Estimates for ideal, clean interfaces

β-W(100) on top of tantalum diantimonide (20-1) / surrogate r2SCAN+rVV10 / work of separation W_sep: 3.19 J m-2
Fm-3m Pd(110) on Fddd Sc2Te3(001) / surrogate r2SCAN+rVV10 (remark: this method failed a lab check: work of separation) / work of separation W_sep: 2.07 J m-2